{"compound": "RbP4N7", "space_group": "C2/c", "method": "ML-r²SCAN+rVV10", "elastic shear modulus [GPa]": 86}